Calculated results with some random noise added

WS2 (P63/mmc), migration of interstitial Au, bulk 2H, charge +1 | approximate HSE06 (remark: r2SCAN's barrier changed by -0.10 eV from the smaller supercell to the larger, so it may not be converged in the cell's size) | kinetic barrier to long-range diffusion (within the (0 0 1) plane): 0.42 eV
Ru, Ga_Ru–V_Ru complex, hcp | approximate r2SCAN | kinetic barrier to long-range diffusion (in all three dimensions): 2.35 eV
HfO2 (Pca21), substitutional Si on the Hf sublattice paired with Si at a Hf site | approximate HSE06 (remark: the host may rearrange around Si_Hf–Si_Hf(+2)) | binding energy (positive if they attract) (Si_Hf(+1) + Si_Hf(+1) → Si_Hf–Si_Hf(+2)): 0.62 eV
HfZrO4 (Pc), complex of a La_Zr substitution and scandium on the hafnium site, an ordered alloy | approximate HSE06 (remark: the host may rearrange around La_Zr–Sc_Hf(+2); the host may rearrange around La_Zr(+1); the host may rearrange around Sc_Hf(+1)) | association energy for La_Zr(+1) + Sc_Hf(+1) → La_Zr–Sc_Hf(+2): 0.81 eV
corundum (Al2O3), Ge on Al's site next to Zr on Al's site | approximate HSE06 | neutral binding energy: 3.02 eV
wurtzite AlN, Be replacing an Al atom paired with a C atom occupying a N site | approximate HSE06 | binding energy (positive if they attract) (Be_Al(-1) + C_N(-1) → Be_Al–C_N(-2)): -0.86 eV
C (Fd-3m), substitutional Ge on the C sublattice paired with an O atom occupying a C site | approximate HSE06 | transition level for -1/-2 relative to the VBM: 4.6 eV
monoclinic ZrO2, C on O's site next to Ca on Zr's site | approximate HSE06 (remark: the host may rearrange around C_O–Ca_Zr(+2); the host may rearrange around C_O–Ca_Zr(+1)) | transition level above valence band (+2/+1): 3.11 eV
Si2N2O (Cmc21), 1NN complex of N at a site normally held by O with a single Al atom replacing Si | approximate HSE06 | energy lowering upon pairing, Al_Si(-1) + N_O(0) → Al_Si–N_O(-1): -0.59 eV
GaAs (F-43m), substitutional Zn on the Ga sublattice diffusing with a Ga vacancy, q = -4, zinc-blende | approximate r2SCAN (remark: The guest and the vacancy have formal charges of one sign, so they may repel, and be kept together only by the definition) | migration enthalpy (in all three dimensions): 1.97 eV
4H-SiC (P63mc), N substituting for C paired with a P atom occupying a Si site | approximate HSE06 | energy lowering upon pairing, N_C(+1) + P_Si(+1) + 2 e⁻ → N_C–P_Si(0): 1.36 eV
CaF2 (Fm-3m), N on interstitial sites with charge +1, fluorite-type, unpaired electrons: 2 | approximate HSE06 | migration barrier (in all three dimensions): 0.88 eV
MoS2, Pd interstitial [0], bulk 2H | approximate HSE06 | activation energy for migration (within the (0 0 1) plane): 0.74 eV
alpha-quartz SiO2 (P3221), P on Si's site next to interstitial O | approximate HSE06 | +1/0 thermodynamic level (from VBM): 2.06 eV
bixbyite Sc2O3, F on O's site next to Mg on Sc's site | approximate HSE06 (remark: a level of F_O–Mg_Sc(-2) may be missing) | binding energy (attraction positive) for F_O(-1) + Mg_Sc(-1) → F_O–Mg_Sc(-2): -0.27 eV
bixbyite In2O3, W interstitial, q = +4 | approximate r2SCAN (remark: In r2SCAN a form with the displaced host atom further from the guest, or the host further rearranged, lies up to 1.2 eV below the lowest compact form; If the spin changes on the way, to 2 unpaired electrons, the barrier in r2SCAN could be as low as 1.58 eV; If the spin changes on the way, to 2 unpaired electrons, the barrier in HSE06 could be as low as 1.50 eV) | migration energy (in all three dimensions): 1.99 eV
bixbyite Y2O3, H_i defect and a vacancy left by a missing O atom side by side | approximate HSE06 (remark: the atom fills the vacancy) | +3/+1 charge-state transition energy above the VBM: 1.84 eV
h-BN, vacant N site next to substitutional Si on the B site | approximate HSE06 | -1/-2 level, VBM-referenced: 5.39 eV
hexagonal La2O3 (P-3m1), Hf_La-V_La complex | approximate HSE06 (remark: the host may rearrange around v_La(0)) | stabilization energy of the pair in Hf_La(+1) + v_La(0) → Hf_La–v_La(+1): 0 eV
ZrN (Fm-3m), Ta_Zr-V_Zr pair, rock-salt | approximate r2SCAN | hopping barrier for long-range diffusion (in all three dimensions): 4.6 eV
InP (F-43m), vacancy-assisted Be on In sites (with V_In) in charge state -4, zinc-blende | approximate HSE06 (remark: The guest and the vacancy have formal charges of one sign, so they may repel, and be kept together only by the definition) | activation energy for migration (in all three dimensions): 2.15 eV
rutile GeO2, N on O's site next to a vacancy of O | approximate HSE06 | binding energy (attraction positive) for N_O(0) + v_O(+2) → N_O–v_O(+2): 0.38 eV
AlAs, +2 state of Ca in interstitial configuration, zinc-blende | approximate r2SCAN | diffusion barrier (in all three dimensions): 1.04 eV
YF3 (Pnma), Al migration by the interstitial mechanism, orthorhombic, charge +3 | approximate r2SCAN | migration barrier (along [0 1 0]): 2.44 eV
hexagonal GaN, 1NN complex of Fe occupying one Ga site with a single In atom replacing Ga | approximate HSE06 | neutral complex dissociation energy: -0.25 eV
diamond cubic Si, substitutional Se on the Si site adjacent to the N_i defect | approximate HSE06 | neutral complex dissociation energy: 1.51 eV
HfSiO4 (I41/amd), Y_Hf substitutional defect directly beside the La_Hf substitutional defect | approximate HSE06 | binding energy (positive if they attract) (La_Hf(-1) + Y_Hf(-1) → La_Hf–Y_Hf(-2)): -0.08 eV
zinc-blende GaP, V_Ga-H_i complex | approximate HSE06 (remark: v_Ga can rearrange into a lower defect) | binding energy (positive if they attract) (v_Ga(-3) + H_i(+1) → v_Ga–H_i(-2)): 2.93 eV
wurtzite BeO, Li in interstitial configuration in the +1 charge state | approximate r2SCAN | activation energy for migration (within the (0 0 1) plane): 1.73 eV
InGaZnO4 (P2/m), Hf on In's site next to W on In's site, an ordered alloy | approximate HSE06 (remark: Hf_In–W_In(+4) may not be converged; W_In(+3) may not be converged) | pair binding energy for a Fermi level at mid-gap: -0.22 eV
rhombohedral LaAlO3, V_O-V_O complex | approximate HSE06 | binding energy of the neutral pair: 0.1 eV
In0.5Ga0.5As, with In and Ga in alternate (001) planes (the real alloy is mostly random), As vacancy immediately neighbouring a vacancy left by a missing In atom | approximate HSE06 | transition level for +1/0 relative to the VBM: 0.62 eV